Learned estimates of DFT results for real and hypothetical materials (not calculations).

At the ML-r2SCAN with HSE06 band edges level, a Nb5Te4/In2AsP(110) Schottky junction (remark: this method failed a lab check) shows an n-SBH of 0.0 eV.
At the ML-HSE06 level, BeScSnTi in F-43m shows a predicted bandgap energy of 0.0 eV.
According to ML-r2SCAN with HSE06's shift, non-crystalline 35.6Ta2O5–33.9Al2O3–30.5HfO2 (mol%) (remark: a learned potential made the glass; this method failed a lab check) has a predicted optical gap E_opt from Tauc extrapolation of 4.9 eV.
According to ML-r2SCAN+rVV10 with HSE06 band edges, Sn on Sb's site in SnAgSbTe3 in P21/m (remark: further charges may be stable) has a (0/-1) defect level above the top of the valence band of 0.0 eV.
According to ML-r²SCAN, the (011) surface of K4HfO4 in P-1 (from the bulk band edges) has a valence band maximum below the vacuum level of 3.3 eV.
According to ML-DD-RSH-CAM, a Cl_S center in Ag2HS4SbZn in P-1 (remark: further charges may be stable) has a (0/-1) defect level above the top of the valence band of 2.0 eV.
According to ML-r²SCAN, a dilute Ni solute in face-centered cubic aluminum has a solution energy E_sol (elemental solute reference) of -0.9 eV.
At the ML model of the study of adsorption in HSE06+D4 (starting from r2SCAN's structures) level, Ga3PdZr2(10-10) surface in P63/mmc shows an energy of adsorption of chlorine from D4-corrected HSE06 of -2.7 eV.
According to ML-r2SCAN+rVV10, non-crystalline 74ZrO2–14MgO–12HfO2 (mol%) (remark: a learned potential made the glass) has an E_form of -3.6 eV atom⁻¹.
At the ML-r2SCAN+U level, Cu3NiO6 in C2/m shows an ωp of 1.4 eV.
At the ML-r²SCAN level, CdV on amorphous Al2O3 with 4.5 O/nm² between them (remark: a learned potential made the glass) shows an ideal work of separation with unrelaxed surfaces of 1.9 J/m².
At the ML-r²SCAN level, In3NiOSi2 in Fd-3m shows an intrinsic resistivity at 300 K of 51 uOhm cm.